W(110)/ZnO(10−10) stack by ML-r²SCAN+rVV10 (remark: this method failed a lab check) → work of separation W_sep 2.4 J m⁻²
TiN(001)/NiSi₂(111) stack by ML-r²SCAN+rVV10 (remark: this method failed a lab check) → work of separation W_sep 1.5 J m⁻²
Rh(001)/diamond-type C(111) stack by ML-r²SCAN+rVV10 (remark: this method failed a lab check) → work of separation W_sep 2.9 J m⁻²
Rh(111)/Mo₂N(100) stack by ML-r²SCAN+rVV10 (remark: this method failed a lab check) → work of separation W_sep 4.3 J m⁻²
TiN(001)/Nb₂O₅(111) stack by ML-r²SCAN+rVV10 (remark: this method failed a lab check) → work of separation W_sep 1.4 J m⁻²
Pb(111)/ReO₃(110) stack by ML-r²SCAN+rVV10 (remark: this method failed a lab check) → work of separation W_sep 0.6 J m⁻²
Ti(0001) on N-ended Ta2N(0001) (ε-Fe2N structure) by ML-r²SCAN+rVV10 (remark: this method failed a lab check) → work of separation W_sep 5.8 J m⁻²
Co(0001)/B-terminated Mo₂B(001) stack by ML-r²SCAN+rVV10 (remark: this method failed a lab check) → work of separation W_sep 4.5 J m⁻²
CuAu(101)/Sr-terminated SrSnO₃(010) stack by ML-r²SCAN+rVV10 (remark: this method failed a lab check) → work of separation W_sep 0.8 J m⁻²
Cr(110) on TiSi-ended Ti5Si3(10−11) (Mn5Si3 structure) by ML-r²SCAN+rVV10 (remark: this method failed a lab check) → work of separation W_sep 3.6 J m⁻²
Cu₃Au(111)/α-silicon nitride-type Si₃N₄(0001) stack by ML-r²SCAN+rVV10 (remark: this method failed a lab check) → work of separation W_sep 1.6 J m⁻²
Pd(111)/NbB(111) stack by ML-r²SCAN+rVV10 (remark: this method failed a lab check) → work of separation W_sep 4.5 J m⁻²
Os(0001)/rutile-type TiO₂(101) stack by ML-r²SCAN+rVV10 (remark: this method failed a lab check) → work of separation W_sep 1.7 J m⁻²
Fe(110)/InTaO₄(−111) stack by ML-r²SCAN+rVV10 (remark: this method failed a lab check) → work of separation W_sep 1.9 J m⁻²
NiAl(110) on HfGeO4(112) (scheelite structure) by ML-r²SCAN+rVV10 (remark: this method failed a lab check) → work of separation W_sep 1.8 J m⁻²
Al(111)/Mo-terminated Mo₂B(001) stack by ML-r²SCAN+rVV10 (remark: this method failed a lab check) → work of separation W_sep 4.1 J m⁻²
In(101)/Zr-terminated ZrB₂(0001) stack by ML-r²SCAN+rVV10 (remark: this method failed a lab check) → work of separation W_sep 3.0 J m⁻²
Nb(110)/SnO₂(101) stack by ML-r²SCAN+rVV10 (remark: this method failed a lab check) → work of separation W_sep 4.4 J m⁻²
AgMg(110)/corundum-type Al₂O₃(01−12) stack by ML-r²SCAN+rVV10 (remark: this method failed a lab check) → work of separation W_sep 1.2 J m⁻²
Bi(0001)/NaTaO₃(010) stack by ML-r²SCAN+rVV10 (remark: this method failed a lab check) → work of separation W_sep 0.3 J m⁻²
Au(001)/Pd-terminated PdCoO₂(0001) stack by ML-r²SCAN+rVV10 (remark: this method failed a lab check) → work of separation W_sep 3.5 J m⁻²
Pt(111)/B-terminated TiB₂(0001) stack by ML-r²SCAN+rVV10 (remark: this method failed a lab check) → work of separation W_sep 4.4 J m⁻²
TiN(001) on MoSi2(001) (molybdenum disilicide structure) by ML-r²SCAN+rVV10 (remark: this method failed a lab check) → work of separation W_sep 1.9 J m⁻²
Al(111)/La-terminated La₂SiO₅(010) stack by ML-r²SCAN+rVV10 (remark: this method failed a lab check) → work of separation W_sep 0.9 J m⁻²
Ir(001)/Ti-terminated Ti₂AlC(0001) stack by ML-r²SCAN+rVV10 (remark: this method failed a lab check) → work of separation W_sep 6.6 J m⁻²
Ta(110)/SnO₂(110) stack by ML-r²SCAN+rVV10 (remark: this method failed a lab check) → work of separation W_sep 3.5 J m⁻²
Os(0001)/CaMoO₄(001) stack by ML-r²SCAN+rVV10 (remark: this method failed a lab check) → work of separation W_sep 1.0 J m⁻²
Ir(001) on Al-ended Ti2AlN(0001) (211 MAX structure) by ML-r²SCAN+rVV10 (remark: this method failed a lab check) → work of separation W_sep 5.6 J m⁻²
Mg(0001)/anatase-type TiO₂(101) stack by ML-r²SCAN+rVV10 (remark: this method failed a lab check) → work of separation W_sep 1.1 J m⁻²
Ir(001)/zinc blende-type SiC(110) stack by ML-r²SCAN+rVV10 (remark: this method failed a lab check) → work of separation W_sep 4.6 J m⁻²
Al(001)/Y₂Si₂O₇(110) stack by ML-r²SCAN+rVV10 (remark: this method failed a lab check) → work of separation W_sep 0.9 J m⁻²
Tl(0001)/Ca-terminated CaZrO₃(010) stack by ML-r²SCAN+rVV10 (remark: this method failed a lab check) → work of separation W_sep 0.6 J m⁻²